Neural-network predictions for possibly hypothetical materials (not calculations)

Q: What does ML-DFT-r2SCAN give for Cs2CdV2O6Cl2 (Cm)?
A: The m_h* (DOS) is 8 m_0.